Surrogate-model predictions

When a film of TaN(11-20) [P-62m] on monoclinic SrGa4O7(100) is calculated with surrogate r2SCAN+rVV10 (remark: this method failed a lab check: work of separation), the work per unit area to separate the interface into two free surfaces is 1.85 J/m^2.
When Pm-3m CuAu3(110) on F-43m GaN(110) is calculated with surrogate r2SCAN+rVV10 (remark: this method failed a lab check: work of separation), the work per unit area to separate the interface into two free surfaces is 1.93 J/m^2.
When Fd-3m TiW(100) [bcc (100)] on P63/mmc Ti2AlN(10-10) is calculated with surrogate r2SCAN+rVV10, the work per unit area to separate the interface into two free surfaces is 2.27 J/m^2.
When the Al3Sc(111)/ZnO(11−20) interface is calculated with surrogate r2SCAN+rVV10 (remark: this method failed a lab check: a work of adhesion's change between two substrates), the reversible work per unit area to separate the interface into two free surfaces is 1.97 J/m^2.
We ran surrogate r2SCAN+rVV10 on I4/mmm WSi2(101) on P-62m CaAgP(10-10) (remark: this method failed a lab check: work of separation) and found that its work per unit area to separate the interface into two free surfaces is 1.96 J/m^2.
When a film of B2 TmTl(110) on hexagonal LaZn5(0001) is calculated with surrogate r2SCAN+rVV10, the work per unit area to separate the interface into two free surfaces is 2.25 J/m^2.
We ran surrogate r2SCAN+rVV10 on a film of hexagonal TaB2(0001) on cubic NaF(100) (remark: this method failed a lab check: work of separation) and found that its work per unit area to separate the interface into two free surfaces is 0.39 J/m^2.
We ran surrogate r2SCAN+rVV10 on I41md NbP(103) on Fm-3m PmPo(100) and found that its work per unit area to separate the interface into two free surfaces is 1.49 J/m^2.
We ran surrogate r2SCAN+rVV10 on P42/mnm MgF2(101) on Pnma NdGaO3(110) and found that its work per unit area to separate the interface into two free surfaces is 1.42 J/m^2.
We ran surrogate r2SCAN+rVV10 on a film of orthorhombic Fe3C(010) on triclinic Ca2V2O7(001) (remark: this method failed a lab check: work of separation) and found that its work per unit area to separate the interface into two free surfaces is 1.85 J/m^2.
When a film of orthorhombic Cs2Se3(010) on cubic NaBr(100) is calculated with surrogate r2SCAN+rVV10, the work per unit area to separate the interface into two free surfaces is 0.23 J/m^2.
When a film of full-Heusler Co2FeAl(111) on cubic Mo3Si(100) is calculated with surrogate r2SCAN+rVV10, the work per unit area to separate the interface into two free surfaces is 4.69 J/m^2.
When a film of α-Ga(001) on γ-Ni(100) is calculated with surrogate r2SCAN+rVV10, the work per unit area to separate the interface into two free surfaces is 3.75 J/m^2.
When a film of 4H SiC(0001)B on rhombohedral ScCl3(0001) is calculated with surrogate r2SCAN+rVV10, the work per unit area to separate the interface into two free surfaces is 0.33 J/m^2.
We ran surrogate r2SCAN+rVV10 on the CuAu(101)/Mo2C(110) interface (remark: this method has passed no lab check, and failed one on pairs that react) and found that its reversible work per unit area to separate the interface into two free surfaces is 3.22 J/m^2.
We ran surrogate r2SCAN+rVV10 on a film of tetragonal MnO2(100) on cubic Ge(111) and found that its work per unit area to separate the interface into two free surfaces is 1.62 J/m^2.
We ran surrogate r2SCAN+rVV10 on I4/mmm TiH2(101) on Pm-3m CoAl(110) and found that its work per unit area to separate the interface into two free surfaces is 2.72 J/m^2.
We ran surrogate r2SCAN+rVV10 on a film of antifluorite Be2C(111) on rhombohedral Sr2NI(0001) and found that its work per unit area to separate the interface into two free surfaces is 0.23 J/m^2.
When P63/mmc MnAs(10-10) on I222 Ag2BaSnSe4(010) is calculated with surrogate r2SCAN+rVV10 (remark: this method failed a lab check: work of separation), the work per unit area to separate the interface into two free surfaces is 0.75 J/m^2.
When a film of rhombohedral RbSmS2(0001) on orthorhombic CaBr2(100) is calculated with surrogate r2SCAN+rVV10, the work per unit area to separate the interface into two free surfaces is 0.23 J/m^2.
When R-3m NaYS2(0001) on P63mc CdS(0001)A is calculated with surrogate r2SCAN+rVV10, the work per unit area to separate the interface into two free surfaces is 0.74 J/m^2.
When a film of tetragonal HgCdTe2(100) [zincblende (110)] on tetragonal Ba2ZnN2(110) is calculated with surrogate r2SCAN+rVV10, the work per unit area to separate the interface into two free surfaces is 0.65 J/m^2.
We ran surrogate r2SCAN+rVV10 on a film of α-Ti3AlC2(0001) on monoclinic NbTe2(20-1) and found that its work per unit area to separate the interface into two free surfaces is 2.43 J/m^2.
When a film of tetragonal Nb5Ge3(211) on rhombohedral NaLuS2(0001) is calculated with surrogate r2SCAN+rVV10 (remark: this method failed a lab check: work of separation), the work per unit area to separate the interface into two free surfaces is 0.86 J/m^2.